Estimated by a model fitted to DFT

According to surrogate r²SCAN+rVV10, Fd-3m YIr2(110) on Fm-3m Cs2TeCl6(110) (remark: this method failed a lab check: work of separation) has an interface separation energy of 1.42 J m⁻².
According to surrogate r²SCAN+rVV10, P6/mmm FeSn(20-21) on Pm-3n Nb3Ge(100) has an interface separation energy of 3.16 J m⁻².
According to surrogate r²SCAN+rVV10, a film of Te(10-10) on CuCrO$_{2}$(1-102) has an interface separation energy of 0.59 J m⁻².
At the surrogate r²SCAN+rVV10 level, a film of Pd(111) on Y$_{5}$Si$_{3}$(0001) shows an interface separation energy of 3.81 J m⁻².